Approximate values from a learned model for real and hypothetical materials (not simulated directly).

Crystal  Space group  Functional  Unscreened Drude plasma frequency ħω_p [eV]
YZn4Pd15Pt22  P2/m  ML-r2SCAN  4.1
Y5Ru2Sn  I4/mcm  ML-r2SCAN  2.3
Y3Pt2Zn3  P-62m  ML-r2SCAN  3.9
SrSc2ZnSi  Imm2  ML-r2SCAN  2.4
La4PdAu  I4_1/amd  ML-r2SCAN  2.8
AuSi3  P2_1/m  ML-r2SCAN  3.4
La2Pt3ZnSi4  P-4m2  ML-r2SCAN  4.7
Ni7AuAs2  I4/mmm  ML-r2SCAN  4.2